Machine-learning estimates for materials that may not exist (not calculations)

Crystal & Method & Remark & Electron injection barrier [eV] \\
\hline
monolayer PdSe2 on CuZn(110) & ML-r2SCAN+rVV10 with HSE06 band edges & this method failed a lab check & 0.94 \\